Predictions of a model fitted to DFT for materials that may not exist (not first-principles results)

According to ML-r²SCAN, Ba2Ti4O9F2 (space group Cmmm) has an electron Frohlich coupling of 3.8.
At the ML-r²SCAN level, tarbuttite (zinc hydroxyphosphate) shows an electron Frohlich coupling of 2.17.
At the ML-r²SCAN level, Hf₄S₅N₂ (space group I4cm) shows an electron Frohlich coupling of 1.18.
According to ML-r²SCAN, CsBaScSi₂O₇ (space group P2₁/m) has an electron Frohlich coupling of 3.47.
According to ML-r²SCAN, Ca4Ta2O9 (space group P21/c) has an electron Frohlich coupling of 3.28.
At the ML-r²SCAN+rVV10 and r²SCAN level, Cs₂Au₂ (space group I4₁/amd) shows an electron Frohlich coupling of 1.49.
According to ML-r²SCAN+rVV10 and r²SCAN, Rb₃Ca₂UTe₆ (space group C2/m) has an electron Frohlich coupling of 3.38.
According to ML-r²SCAN+rVV10 and r²SCAN, SnVO₃F (space group P4₂/mcm) has an electron Frohlich coupling of 3.58.
According to ML-r²SCAN, ZnF₂·H₂O (space group Cmcm) has an electron Frohlich coupling of 3.22.
At the ML-r²SCAN level, YScSb₂O₆ (space group Cmm2) shows an electron Frohlich coupling of 2.03.
At the ML-r²SCAN level, Mg₂AsN₃ (space group Cmc2₁) shows an electron Frohlich coupling of 0.75.
At the ML-r²SCAN level, CaBi₂Se₄ (space group Pnma) shows an electron Frohlich coupling of 1.10.
According to ML-r²SCAN+U, ZnMg3O7 (space group R-3) has an electron Frohlich coupling of 4.8.
According to ML-r²SCAN, magnesium orthotellurate (space group R3̄) has an electron Frohlich coupling of 1.87.
According to ML-r²SCAN, Sr₃In₂O₆ (space group I4/mmm) has an electron Frohlich coupling of 2.47.
According to ML-r²SCAN, LaFe₂B₃Sb₂O₁₄ (space group C2) has an electron Frohlich coupling of 11.1.
According to ML-r²SCAN, Sr₁₃Y₃Co₃Tc₂Ag₂O₃₀ (space group R3̄c) has an electron Frohlich coupling of 5.6.
According to ML-r²SCAN+rVV10 and r²SCAN, RbPrIn6As2Se10 (space group Pmm2) has an electron Frohlich coupling of 1.02.
According to ML-r²SCAN, SbNbO₄ (space group P3) has an electron Frohlich coupling of 4.4.
At the ML-r²SCAN level, Mg4SnGeS8 (space group I41/a) shows an electron Frohlich coupling of 1.15.
At the ML-r²SCAN level, BiCd2O2(PO4) (space group Cmc21) shows an electron Frohlich coupling of 3.35.
At the ML-r²SCAN level, La₂ScSbO₇ (space group Imma) shows an electron Frohlich coupling of 2.13.
According to ML-r²SCAN, HoNb7O19 (space group P321) has an electron Frohlich coupling of 4.5.
According to ML-r²SCAN+rVV10 and r²SCAN, ScBi₃Se₄S₂ (space group Cmc2₁) has an electron Frohlich coupling of 1.05.